Estimates, from a fitted model

Columns: ML-estimated c lattice parameter [ångströms]; ML-estimated melting point [K]; ML-estimated volume per atom [Å³]
tetragonal Ag2Be2LiF7 (space group No. 113) 8.08 787 11.89
tetragonal K2.69Cs0.31SiF7 (space group No. 127) 6.11 908 15.57
rhombohedral DyNaTe2 (space group No. 166) 22.62 1567 31.5
tetragonal AlTmO4 (space group No. 141) 9.08 1963 10.83
hexagonal MoS0.88Se1.12 (space group No. 194) 13.21 1483 18.98
tetragonal LaCs3F6 (space group No. 139) 10.86 1161 25.0
Au2Sb2Sm (space group I4/mmm) 11.28 1343 23.6